Source of all values: a machine-learned model estimating the named method's output, not calculations or measurements. Some random noise has been added.

With the ML-predicted DFT (r2SCAN) functional, the bulk-to-interface segregation energy for Mg at a site normally held by Si at an interface site in the V3Si/SiGe(110) stack (remark: an idealized interface) works out to -1.1 eV.
For Au at an interstitial site at the interface that Ge(100) forms with amorphous Tm0.9Zn0.1O1.45 (remark: an idealized interface; a learned potential made the glass), the segregation energy (energy change on moving the dopant from inside the semiconductor to its most stable interface site) expected from ML-predicted DFT (r2SCAN) is -2.7 eV.
In the case of an interface between TiSi2 and SiGe(110) containing one Li atom in an interstitial position (remark: an idealized interface), the interfacial segregation energy (energy at the preferred interface site, taking the semiconductor interior as zero) from ML-predicted DFT (r2SCAN) is -0.6 eV.
Within ML-predicted DFT (r2SCAN), the interfacial dopant segregation energy for the NbGe2/Si(111) interface with one Fe atom in an interstitial position (remark: an idealized interface) comes to -2.2 eV.
Entry for the Mo3Si (A15)/Si(111) interface with the Co_i defect (remark: an idealized interface): ML-predicted DFT (r2SCAN) best-site segregation energy = about -1.4 eV.
Turning to substitutional C on the Si site located at the Si(110)/GdSi2 boundary (remark: an idealized interface), the ML-predicted DFT (r2SCAN) interface segregation energy amounts to -1.55 eV.
This section concerns the amorphous TiO2/Ge(100) heterointerface hosting an interstitial Zn atom (remark: an idealized interface; a learned potential made the glass), whose segregation energy per dopant atom in ML-predicted DFT (r2SCAN) is about -2.98 eV.
For the V3Si/Ge(110) interface with Bi on the Ge sublattice (remark: an idealized interface), we find the ML-predicted DFT (r2SCAN) interface segregation energy (referenced to the dopant inside the semiconductor, negative if the best interface site attracts it) to be -1.1 eV.
The ML-predicted DFT (r2SCAN) data give the segregation energy for Sn substituting for Si in the interfacial region of Pd5In3/Si(111) (remark: an idealized interface) as -0.4 eV.
According to ML-predicted DFT (r2SCAN), the segregation energy per dopant atom for the Zr interstitial at the interface of ScPt3 on Si(100) (remark: an idealized interface) equals -2.4 eV.
For a system consisting of the Mo_i defect at the interface of IrO2 on Si(110) (remark: an idealized interface), the ML-predicted DFT (r2SCAN) solute segregation energy (energy with the dopant at its preferred interface site less that with it in the semiconductor) is about -0.9 eV.
The ML-predicted DFT (r2SCAN) result for the minimum segregation energy (interface minus semiconductor interior, at the most favourable site) of VGe2 on Si(110) with interstitial Ta at the interface (remark: an idealized interface) is about -2.6 eV.
With ML-predicted DFT (r2SCAN), the dopant segregation energy (best interface site relative to the semiconductor interior, negative if the interface is preferred) for substitutional Si placed at the NiSi2-on-Ge(111) interface (remark: an idealized interface) is -0.1 eV.
At the ML-predicted DFT (r2SCAN) level, the interfacial segregation energy for Sn occupying one Si site at the interface that Si(110) forms with HfRu (remark: an idealized interface) is -0.3 eV.
Note that the ML-predicted DFT (r2SCAN) energy of segregation (dopant at the optimal interface site minus dopant in the semiconductor) for the C49-TiSi2 (C49)/Ge(110) heterointerface hosting interstitial Ti (remark: an idealized interface) is -2.77 eV.
Question: For the Te-on-Si substitution where amorphous AlO1.29N0.14 meets Si(100) (remark: an idealized interface; a learned potential made the glass), what is the minimum segregation energy (interface minus semiconductor interior, at the most favourable site) in ML-predicted DFT (r2SCAN)? Answer: -1.1 eV.
